ML-r2SCAN gives AlGaN₂(10-10) with an Y overlayer an areal energy density of the interface of -2.28 J/m2.

ML-r2SCAN predicts that GaN(000-1) with a Ta₂Co overlayer has an areal energy density of the interface of 0.99 J/m2.

ML-r2SCAN gives AlP(001) with an Y₃Ge₅ overlayer an areal energy density of the interface of 0.16 J/m2.

ML-r2SCAN gives GaN(000-1) with a ZrCu₅ overlayer an areal energy density of the interface of 0.67 J/m2.

ML-r2SCAN gives Si(111) with a ZrB₂ overlayer, with segregated Sb an areal energy density of the interface of 1.74 J/m2.

ML-r2SCAN gives AlN(10-10) with a Nb₄N₅ overlayer an areal energy density of the interface of 1.91 J/m2.

ML-r2SCAN gives GdSi on ZnTe(110) an areal energy density of the interface of -0.27 J/m2.

ML-r2SCAN gives Ni2Ga3 on F-terminated diamond(111) an areal energy density of the interface of -4.33 J/m2.